Machine-learning estimates:

When a (010)-oriented surface of MoO3 [#14] is calculated with ML-r2SCAN, the surface formation energy is 0.38 J/m2.
When a (11-20)-oriented surface of TlAlPN [#160] is calculated with ML-r2SCAN+rVV10, the surface formation energy is 0.79 J/m2.
When a (001)-oriented surface of Ca2Ge2Te7Pb4 [#11] is calculated with ML-r2SCAN+rVV10, the surface formation energy is 0.33 J/m2.
When a (021)-oriented surface of SnMg2TeI4 [#63] is calculated with ML-r2SCAN, the surface formation energy is 0.10 J/m2.
When the (110) surface of Ba4Ca4Ti3Ge5O24 [I41/a] is calculated with ML-r2SCAN, the surface formation energy is 1.20 J/m2.
When a (221)-oriented surface of Ag3LiO4 [#223] is calculated with ML-r2SCAN, the surface formation energy is 0.76 J/m2.
We ran ML-r2SCAN on a (110)-oriented surface of AlFeN2 [#122] and found that its surface formation energy is 2.17 J/m2.
When a (001)-oriented surface of NbTaC2 [#141] is calculated with ML-r2SCAN, the surface formation energy is 1.58 J/m2.
We ran ML-r2SCAN on a (0001)-oriented surface of Y4PbN3 [#194] and found that its surface formation energy is 1.47 J/m2.
When a (10-14)-oriented surface of Zr4HfVN6 [#164] is calculated with ML-r2SCAN, the surface formation energy is 1.66 J/m2.
We ran ML-r2SCAN on the (110) surface of Cu3Bi [Fm-3m] and found that its surface formation energy is 0.48 J/m2.
We ran ML-r2SCAN on the (001) surface of Mg5In5Zn2 [C2/m] and found that its surface formation energy is 0.57 J/m2.